Machine-learning estimates, not calculations

interface between Os (0001) and scheelite-structured HfGeO4 (001) by estimated r²SCAN+rVV10 (remark: this method failed a lab check: a work of adhesion's change between two substrates) => work of separation W_sep 1.74 J/m2
interface between Pb (111) and C40-structured TaSi2 (10−11) by estimated r²SCAN+rVV10 (remark: this method has passed no lab check, and failed one on pairs that react) => work of separation W_sep 1.48 J/m2